cobalt disilicide (111)–1L-SnSe interface by ML-r2SCAN+rVV10 with HSE06 band edges (remark: this method failed a lab check) -> Schottky barrier to the conduction band 1.02 eV
Ti₂CCl₂–1L-WSSe (S side down) interface by ML-r2SCAN+rVV10 with HSE06 band edges (remark: this method failed a lab check) -> Schottky barrier to the conduction band 0.72 eV
monolayer HfSe2 on HfTe2 by ML-r2SCAN+rVV10 with HSE06 band edges (remark: this method failed a lab check) -> Schottky barrier to the conduction band 0.26 eV
gold(110)–1L-ZrS₃ interface by ML-r2SCAN+rVV10 with HSE06 band edges (remark: this method failed a lab check) -> Schottky barrier to the conduction band 0.11 eV